Estimates, from a fitted model

# ML-estimated band-gap energy [eV]; ML-estimated volume per atom V₀ [Å³]; ML-estimated thermal conductivity [W m⁻¹ K⁻¹]; ML-estimated temperature of fusion [K]; ML-estimated characteristic Debye temperature [K]
AgMgAsS3: 2.2, 20.9, 0.64, 920, 240
Ca0.92Pt0.08C2: 2.2, 16.05, 6.5, 1600, 340
Cd0.94Mn0.06S: 2.6, 24.5, 5.8, 1500, 220
Ca4Ba5S9: 3.9, 28.2, 3.5, 2200, 290
YbO0.7Se0.3: 0.67, 17.40, 2.4, 2200, 300
P0.97Ga0.03As0.01In0.99: 1.4, 25.2, 22, 1300, 300
MgIn2Te2O2 (R-3m, No. 166): 1.4, 22.4, 2.1, 1300, 200
Pb3S3Cl10: 3.1, 26.9, 0.56, 550, 150